Rough figures, taken from calculations and perturbed at random

## W in Im-3m, Ni migration by the vacancy mechanism, bcc, on W's site, paired with a vacancy of W
approximate DFT (r2SCAN) results
3D migration energy barrier E_m: 1.46 eV

## Sc2O3 in Ia-3, Zr migration by the interstitial mechanism, bixbyite, charge +2
approximate DFT (r2SCAN) results
3D migration energy barrier E_m: 1.17 eV